Surrogate-model predictions

compound & functional & remark & work of separation [J/m²] \\
\hline
P63/mcm Zr5Si3(0001) on R-3m Ba2PCl(0001) & estimated r2SCAN+rVV10 & this method failed a lab check: work of separation & 1 \\
Zn(0001)/CuAu(101) & estimated r2SCAN+rVV10 & - & 2.1 \\